Surrogate-model predictions

Compound, Symmetry, Case, Functional, Migration barrier [eV]
silicon carbide, P63mc, "carbon-vacancy-assisted migration of carbon-site indium, 4H, singly positive", surrogate r2SCAN, 6.4